Estimated by a model fitted to DFT

NbIr(100) [P4/mmm] on a LaRu2(100) [Fd-3m] substrate by ML-r2SCAN+rVV10 → W_sep 4 J m-2
NbSb2(10-1) [C2/m] on a Sc2C(0001) [P-3m1] substrate by ML-r2SCAN+rVV10 → W_sep 2.39 J m-2
AlInAs2(112) [P-4m2] [zincblende (110)] on a Rh2S3(001) [Pbcn] substrate by ML-r2SCAN+rVV10 → W_sep 1.42 J m-2
I4/mcm Ta2Ni(101) on Pm-3m TiRe(111) by ML-r2SCAN+rVV10 → W_sep 6.12 J m-2
P6/mmm YSi2(11-20) on I41/a SrWO4(112) by ML-r2SCAN+rVV10 (remark: this method failed a lab check: work of separation) → W_sep 0.75 J m-2
CaWO4(001) [I41/a] on a LuN(100) [Fm-3m] substrate by ML-r2SCAN+rVV10 → W_sep 0.8 J m-2
Pd2B(110) [Pnnm] on a TaN(10-10) [P-6m2] substrate by ML-r2SCAN+rVV10 → W_sep 1.54 J m-2
Y2C3(100) [I-43d] on a TiSi2(010) [Cmcm] substrate by ML-r2SCAN+rVV10 → W_sep 2.73 J m-2
Ga(010) on ZnO(10−10) (wurtzite structure) by ML-r2SCAN+rVV10 (remark: this method failed a lab check: a work of adhesion's change between two substrates) → W_sep 1.52 J m-2
Ru7B3(0001) [P63mc] on a LuIr2(100) [Fd-3m] substrate by ML-r2SCAN+rVV10 → W_sep 4.12 J m-2
SmRh(110) [Pm-3m] on a PdGe(111) [Pnma] substrate by ML-r2SCAN+rVV10 → W_sep 2.68 J m-2
LuMg(100) [Pm-3m] on a CaS(100) [Fm-3m] substrate by ML-r2SCAN+rVV10 (remark: this method failed a lab check: work of separation) → W_sep 0.95 J m-2
MgF2(110) [P42/mnm] on a BaF2(110) [Fm-3m] substrate by ML-r2SCAN+rVV10 → W_sep 0.55 J m-2
GdSb(100) [Fm-3m] on a ZnTe(100) [F-43m] substrate by ML-r2SCAN+rVV10 (remark: this method failed a lab check: work of separation) → W_sep 0.99 J m-2
Rb2PtC2(10-10) [P-3m1] on an AgCl(110) [Fm-3m] substrate by ML-r2SCAN+rVV10 → W_sep 0.44 J m-2
Cu3Au(111) [Pm-3m] on a LaMg2(111) [Fd-3m] substrate by ML-r2SCAN+rVV10 → W_sep 2.46 J m-2
4H SiC(0001)B on P4/mbm RbAlF4(100) by ML-r2SCAN+rVV10 → W_sep 1 J m-2
Cu2GeTe3(101) [Imm2] on a Bi2Ru2O7(111) [Fd-3m] substrate by ML-r2SCAN+rVV10 → W_sep 1.22 J m-2
Y2C(0001) [R-3m] on a Ni3P(110) [I-4] substrate by ML-r2SCAN+rVV10 → W_sep 3.17 J m-2
Pm-3m YAg(110) on I4/mmm Ca4P2O(001) by ML-r2SCAN+rVV10 (remark: this method failed a lab check: work of separation) → W_sep 1.01 J m-2
ZrSe3(001) [P21/m] on an Y2O3(110) [Ia-3] substrate by ML-r2SCAN+rVV10 → W_sep 0.53 J m-2
Ho(10-10) [P63/mmc] on a Ni2Ge(001) [Pnma] substrate by ML-r2SCAN+rVV10 → W_sep 3.93 J m-2
WN(10-10) [P-6m2] on a SrAl4O7(100) [C2/c] substrate by ML-r2SCAN+rVV10 (remark: this method failed a lab check: work of separation) → W_sep 0.92 J m-2
Ni3S2(21-31) [R32] on an YAg(110) [Pm-3m] substrate by ML-r2SCAN+rVV10 → W_sep 2.44 J m-2